Predictions of a model fitted to DFT for known or invented materials:

ML-r²SCAN+rVV10 with HSE06 band edges run on NaF (110) (rock salt structure)/Ir (001) interface finished: φBn = 4.0 eV
ML-r²SCAN+rVV10 with HSE06 band edges run on LaGaO₃ (100) (orthorhombic perovskite structure)/Nb (110) interface finished: φBn = 1.4 eV
ML-r²SCAN+rVV10 with HSE06 band edges run on YOF (0001) (rhombohedral oxyfluoride structure)/Pb (111) interface finished: φBn = 2.8 eV
ML-r²SCAN+rVV10 with HSE06 band edges run on CaZrO₃ (001) (orthorhombic perovskite structure)/Au (111) interface finished: φBn = 2.7 eV